SrZnF4 (101) [I4_1/a]/Ba5Ta4O15 (0001) [P-3m1] interface by ML-r2SCAN+rVV10 (remark: this method failed a lab check) -> ideal work of separation 1.09 J/m²
palladium (100) contact to ML hafnium diselenide by ML-r2SCAN+rVV10 -> work per unit area to rigidly separate the interface 1.36 J/m²